Co$_{7}$TeAs$_{4}$Br$_{6}$: ML-estimated band gap = 0.78 eV
- La$_{0.06}$Sc$_{0.94}$GaS$_{3}$: ML-estimated band gap ~ 2.5 eV